Predictions of a model fitted to DFT (not calculations):

At the ML-r2SCAN+U+rVV10 level, Mg8Mn4Br7ClO8 (#2) shows a hole effective mass of 7.8 m₀.

According to ML-DFT-r2SCAN, Ca5CuO6 (C2/m) (remark: without LO-TO splitting) has a highest-frequency Γ mode without LO–TO splitting of 510 cm⁻¹.